Surrogate-model predictions

WC(10-10) on a GdAlO3(001) substrate
functional: ML-estimated r2SCAN+rVV10
remark: this method failed a lab check: work of separation
work of separation: 1.64 J/m²

Ag2GeS3(100) on a LuNbO4(110) substrate
functional: ML-estimated r2SCAN+rVV10
work of separation: 0.62 J/m²